Output of a DFT surrogate for real and hypothetical materials:

Within ML-HSE06 + SOC, GaAsSb (Sb content 50%)/InAlP (In content 18.75%) on InP(001) (remark: this method failed a lab check) is found to have a valence band discontinuity ΔEv (positive if higher in GaAs0.5Sb0.5) of 0.98 eV.